1. PtSn4 on GaAs(001): ML-r²SCAN with HSE06 band edges (remark: this method failed a lab check) ΦBn 0.70 eV
2. interface between Nb₃Rh and AlN (101̄0): ML-r²SCAN with HSE06 band edges (remark: this method failed a lab check) ΦBn 2.63 eV
3. interface between Ti₂Pd and O-terminated diamond (111): ML-r²SCAN with HSE06 band edges (remark: this method failed a lab check) ΦBn 3.04 eV
4. interface between CoGa and Ge (110): ML-r²SCAN with HSE06 band edges (remark: this method failed a lab check) ΦBn 0.53 eV
5. interface between Ni and diamond (110): ML-r²SCAN with HSE06 band edges (remark: this method failed a lab check) ΦBn 4.27 eV
6. interface between W₂B and c-BN (001): ML-r²SCAN with HSE06 band edges (remark: this method failed a lab check) ΦBn 2.96 eV
7. interface between AuPb₂ and 6H-SiC (0001): ML-r²SCAN with HSE06 band edges (remark: this method failed a lab check) ΦBn 1.18 eV
8. interface between ScZn₅ and Ge (100): ML-r²SCAN with HSE06 band edges (remark: this method failed a lab check) ΦBn 0.32 eV
9. interface between Sc₃CoC₄ and Ga₂AsSb (001): ML-r²SCAN with HSE06 band edges (remark: this method failed a lab check) ΦBn -0.05 eV
10. interface between YAs and 6H-SiC (0001̄): ML-r²SCAN with HSE06 band edges (remark: this method failed a lab check) ΦBn 2.50 eV
11. interface between Ni₂Si and O-terminated diamond (111): ML-r²SCAN with HSE06 band edges (remark: this method failed a lab check) ΦBn 3.29 eV
12. WN on AlGaAs2(110): ML-r²SCAN with HSE06 band edges (remark: this method failed a lab check) ΦBn 0.75 eV